Approximate values: calculated results with some random noise added.

Q: What is the approximate DFT-r2SCAN migration barrier (within the (0 0 1) plane) for N migration by the interstitial mechanism in SiC (P63mc, 4H, charge 0, unpaired electrons: 1)? A: about 2.6 eV.
[approximate DFT-HSE06] The binding energy (positive if they attract) (Sn_Hf(0) + Y_Hf(0) → Sn_Hf–Y_Hf(0)) for Sn on Hf's site next to Y on Hf's site in monoclinic HfO2 (P21/c) is 0.39 eV.
Result for the Sn impurity in Ir at T = 800 K, approximate DFT-r2SCAN level, segregation energy at the deepest site: -1.0 eV.
The approximate DFT-HSE06 data give the metastable transition level above valence band (+4/+3) for N on O's site next to a vacancy of Mg in MgO (Fm-3m) (remark: N_O–v_Mg(+3) can rearrange into a lower defect; N_O–v_Mg can rearrange into a lower defect) as 0.14 eV.
Density functional theory with approximate r2SCAN+rVV10 puts the work of separation for the trigonal SiO₂ (011̄1)/InGaAs₂ (100) [zincblende (110)] interface at 1.24 J/m².
With exchange and correlation described by approximate r2SCAN (VASP, relaxed), the segregation energy from the bulk for S in a void of the film (site 1, with 2 Ti and 3 Si as neighbours) at a contact of amorphous Ti0.50Si0.50 on Si, sample 11 is -2.24 eV.
With exchange and correlation described by approximate r2SCAN with HSE06 band edges, the hole barrier for a PdSn contact to GaP (001) (remark: this method failed its lab check) is about 0.65 eV.
Next is the (N_O + V_In) complex in ZnGaInO₄ (P2/m, No. 10, an ordered alloy), where approximate PBE0 puts the transition level above valence band (0/-3) at 2.86 eV.
This section concerns the (Hf_La + Hf_La) complex in A-type La₂O₃ (remark: a level of Hf_La(0) may be missing), whose binding energy (positive if they attract) (between neutral defects) in approximate DFT-HSE06 is 0.7 eV.
The approximate DFT-r2SCAN data give the segregation energy (from the interior of Si) for substitutional Ge on the Si site at the GaP/Si(001) interface (1.69×10¹⁴ per cm²) as -0.05 eV.
The approximate r2SCAN+rVV10 with HSE06 band edges value of the hole barrier for Pnma NiGe(101) on Pnnm InS(100) (remark: this method failed a lab check: a barrier's change between two metals on one substrate) is about 1.48 eV.
If you need the transition level below conduction band (0/-1) for the (Cd_Ga + Zn_Ga) complex in zinc-blende GaP, approximate DFT-HSE06 gives about 2.1 eV.
For the segregation energy per defect for a (112̄1) Ru GB with O solute in interstitial void 1, the approximate r2SCAN (Ansatz, on a learned potential's structure, grain ang: 13, mesh ang: 32, relaxed ang: 9) value is -0.62 eV.
For the (N_O + V_O) complex in rutile GeO₂ (P4₂/mnm, No. 136), approximate DFT-HSE06 gives the metastable transition level below conduction band (0/-1) as 0.6 eV.
With the approximate PBE0 functional, the binding energy (positive if they attract) (Y_Al(0) + Zr_Al(0) → Y_Al–Zr_Al(0)) for the (Y_Al + Zr_Al) complex in 2H-AlN works out to about 0.02 eV.
The approximate DFT-HSE06 functional places the metastable transition level below conduction band (+4/+3) for the (Ca_Al + N_O) complex in sapphire (Al₂O₃) (remark: Ca_Al–N_O(+4) can rearrange into a lower defect; Ca_Al–N_O(+4) may not be converged; the host may rearrange around Ca_Al–N_O(+4)) at about 7.9 eV.
In this work, the binding energy (positive if they attract) (Fermi level at the valence band's top) for the (Al_Si + C_Si) complex in 3C-SiC (remark: Al_Si(0) may not be converged) at the approximate DFT-HSE06 level is about 0.02 eV.
